# Machine-learning estimates for known or invented materials (not first-principles results)

ML-r²SCAN+rVV10 run on Au31NaS16 (space group R-3m) finished: amorphous limit of the lattice thermal conductivity = 0.299 W/(m K)